Estimated by a model fitted to DFT

| Compound | Symmetry | Case | Functional | Remark | Result |
|---|---|---|---|---|---|
| θ-Al2O3 | C2/m | La on Al's site next to P on Al's site | surrogate HSE06 | - | pair binding energy for neutral defects (positive means attraction) 0.51 eV |
| diamond-cubic Ge | Fd-3m, #227 | Li-Cr pair (Li_{i}–Cr_{Ge}) | ML-estimated HSE06 | - | pair binding energy for neutral defects (positive means attraction) 0.17 eV |
| ceria (CeO2) | Fm-3m | interstitial C next to interstitial F | ML-estimated HSE06 | shallow levels aren't counted | ε(+1/+3) − E_v 2.44 eV |
| α-quartz SiO2 | - | Na-F pair (Na_{i}–F_{i}) | estimated HSE06 | - | pair binding energy for E_F at the CBM (positive means attraction) -0.08 eV |